A fitted model's guesses for known or invented materials (not simulated directly):

formula	space group	case	theory	remark	result
LiAlAs2	R32	(11-23) surface	ML-r2SCAN+rVV10	-	ionization energy 4.6 eV
C19H14F3N3	P-1	-	ML-DFT-r2SCAN	-	electronic permittivity by r2SCAN 2.9
a-Hf24.9La5.6B4.6O65	-	-	ML-r2SCAN+rVV10	a learned potential made the glass	Young's modulus 123 GPa
HfLi2GeO5	P4/nmm	migration of the O vacancy, ion charge: -2, path: the easiest	ML-HSE06 on a learned potential's paths	-	migration barrier 0.5 eV
a-HfSiO4 with a Mo3Ru metal gate	-	-	ML-DFT-r2SCAN	a learned potential made the glass; this method failed a lab check	effective work function 4.2 eV
tetragonal CuInS2(110) with a cubic CoSi(110) overlayer	-	-	ML-r2SCAN+rVV10	this method failed a lab check	work of separation 1.2 J/m²
PdCs2Br6	Fm-3m	-	ML-r2SCAN+rVV10	-	estimated band gap 0.8 eV
Al2Mg3N4	C2/c	neutral vacancy on the Al sublattice, aluminum chemical potential at its upper limit	ML-DFT-r2SCAN	-	formation energy 7.5 eV
Co(0001) on top of ZrSi(111)	-	-	ML-r2SCAN+rVV10	this method failed a lab check	work of separation 3.6 J/m²
interface of LaGaO3 with BaSnO3 on Sr0.5Ca0.5SnO3(001)	-	-	an ML model of a dielectric-dependent hybrid with spin–orbit coupling	this method failed a lab check	hole barrier from the first layer into the second 0.6 eV
AgTiTe6(2 1 1) surface	P-43m	-	ML-r2SCAN+rVV10	-	surface energy 0.3 J/m²
Co9As2Ir3O21	R3	-	ML-DFT-r2SCAN	-	formation energy -1.1 eV per atom
amorphous C89Nb11 oxynitride with 41% N	-	-	ML-r2SCAN with HSE06's shift	a learned potential made the glass; this method failed a lab check	estimated Tauc gap 3.2 eV
W2MgCa2Sr3O12	Fm-3m	-	ML-DFT-r2SCAN	-	hole mass 2.4 m_e
Sr2NiCu2	Cmce	-	ML-DFT-r2SCAN	-	estimated band gap 0.0 eV
Hg0.5625Zn0.4375S/Cd0.5Mg0.5S0.9375Te0.0625 on Zn0.6875Cd0.3125S(001)	-	-	ML-HSE06 with spin–orbit coupling	this method failed a lab check	electron barrier from the first layer into the second 0.9 eV
Tl2BrCl	Pnma	-	ML-r2SCAN+rVV10	-	electron effective mass 0.5 electron masses
PdMn4SrGe2N	P4/nmm	-	ML-DFT-r2SCAN	-	formation energy -0.5 eV per atom
interface of β-AlGa0.75In0.25O3 with β-AlGaO3 on β-Ga2O3(−201)	-	-	an ML model of a dielectric-dependent hybrid with spin–orbit coupling	this method failed a lab check	electron barrier from the first layer into the second 0.2 eV
VNi3 on In2AsP(110)	-	-	ML-DFT-r2SCAN	-	interface energy 0.7 J/m²
AlAs0.875P0.125/Zn0.6875Mg0.3125Se on GaAs(001)	-	-	ML-HSE06 with spin–orbit coupling	this method failed a lab check	electron barrier from the first layer into the second -0.1 eV
cubic ZrRu(110) contact to cubic GaP(110)	-	-	ML-r2SCAN+rVV10 with HSE06 band edges	this method failed a lab check	electron barrier 0.9 eV
a-Nb22.7Y4.2Zr3.3O69.7	-	-	ML-r2SCAN+rVV10	a learned potential made the glass	density 4.6 g/cm³
1L SnS on a TaC(100) electrode	-	-	ML-r2SCAN+rVV10	-	unrelaxed work of separation 0.8 J/m²